Surrogate-model predictions for real and hypothetical materials (not first-principles results):

ML-r2SCAN+rVV10 predicts that N18H26 (P-1) has an energy separation to the next conduction band of 0.17 eV.